ML-r²SCAN predicts that amorphous Co46Fe21P33 (remark: a learned potential made the glass) has an average bond length d_avg of 2.47 Å. ML-HSE gives interstitial hydrogen in monoclinic Pt2SnS6 [C2/m, #12] (remark: further charges may be stable) a (+1/0) level's depth below the conduction band minimum of 0.7 eV.